Estimates, from a fitted model

# ML-estimated melting point [kelvin]; ML-estimated Debye temperature Θ_D [kelvins]; ML-estimated linear thermal expansion coefficient [10⁻⁶ K⁻¹]; ML-estimated thermal conductivity λ [W/(m K)]
GeSb (R-3m) is 726 222 16.0 23.0
BrFeO3 is 735 277 20.8 3.14
VAgAs (No. 62) is 1296 260 15.1 1.69
Na8CoS5 is 1151 323 25.6 1.88
NaCaF3 is 1274 465 24.6 3.66
Na3CrFeI3Cl6 is 687 173 27.3 0.68
AgBi(PPt3)2 is 1320 190 10.8 9.5
Zr2Tb2O7 is 2527 521 8.8 1.95